Machine-learning estimates, not calculations

Compound	Space group	System	Theory	Remark	Result
ordered Hf₀.₅Zr₀.₅O₂	Pc	La-for-Hf substitution adjacent to a Ga-for-Hf substitution, ordered alloy phase	estimated hybrid DFT (HSE06)	shallow levels aren't counted	charge-state transition level (0/+) referenced to the VBM 0.64 eV
rhombohedral LiTaO₃	R3c	interstitial Si (Siᵢ) diffusion, q = +2	ML-hybrid DFT (HSE06)	-	migration barrier 1.62 eV
GaN	-	C in an interstitial position adjacent to a Sn-for-Ga substitution	ML-hybrid DFT (HSE06)	-	pair binding energy (neutral defects, positive = bound) 0.86 eV
zinc-blende ZnS	F-43m	Be on Zn's site next to interstitial Ni	estimated hybrid DFT (HSE06)	shallow levels aren't counted	charge-state transition level (0/+) referenced to the VBM 1.46 eV
zinc-blende GaP	F-43m	Ta on Ga's site next to interstitial F	estimated hybrid DFT (HSE06)	shallow levels aren't counted	charge-state transition level (-/0) referenced to the VBM 1.61 eV
4H-SiC	P63mc	Hf on Si's site next to interstitial N	estimated hybrid DFT (HSE06)	-	pair binding energy (Hf(Si)⁰ + Nᵢ⁺ ⇌ (Hf(Si)-Nᵢ)⁺, positive = bound) 0.55 eV
C	Fd-3m	interstitial Cl next to interstitial Cu	ML-estimated hybrid DFT (HSE06)	shallow levels aren't counted	charge-state transition level (-/0) referenced to the VBM 4.92 eV
bixbyite Y₂O₃	Ia-3	interstitial Ti (Tiᵢ) diffusion, q = +1	ML-predicted hybrid DFT (HSE06)	-	migration barrier 2 eV
hafnon (HfSiO₄)	-	silicon–oxygen divacancy	ML-hybrid DFT (HSE06)	shallow levels aren't counted	charge-state transition level (2-/0) referenced to the VBM 2.67 eV
cubic BAs	F-43m	Ta on B's site next to interstitial Co	surrogate hybrid DFT (HSE06)	shallow levels aren't counted	charge-state transition level (0/+) referenced to the VBM 1.46 eV
HfO2	Pca21	Se on O's site next to Sn on Hf's site	surrogate hybrid DFT (HSE06)	-	pair binding energy (Se(O)⁻ + Sn(Hf)²⁻ ⇌ (Se(O)-Sn(Hf))³⁻, positive = bound) 0.52 eV
monoclinic ZrO₂	P2₁/c	P-for-O substitution adjacent to a N-for-O substitution	surrogate hybrid DFT (HSE06)	shallow levels aren't counted	charge-state transition level (2-/0) referenced to the VBM 3.21 eV
monoclinic Ga₂O₃	-	O self-interstitial adjacent to a S-for-O substitution	estimated hybrid DFT (HSE06)	shallow levels aren't counted	charge-state transition level (2+/4+) under the CBM 2.94 eV
Si	-	vanadium in an interstitial position adjacent to F in an interstitial position	ML-estimated hybrid DFT (HSE06)	-	pair binding energy (Fᵢ⁺ + vanadiumᵢ⁺ ⇌ (Fᵢ-vanadiumᵢ)²⁺, positive = bound) 0.42 eV
InGaZnO4	P2/m	Ga on In's site next to Na on Zn's site, an ordered alloy	ML-predicted hybrid DFT (HSE06)	shallow levels aren't counted	charge-state transition level (0/+) referenced to the VBM 0.15 eV
bulk 2H-WSe₂	P6₃/mmc	interstitial Sb (Sbᵢ) diffusion, q = +3	ML-DFT (r2SCAN)	-	migration barrier 1.63 eV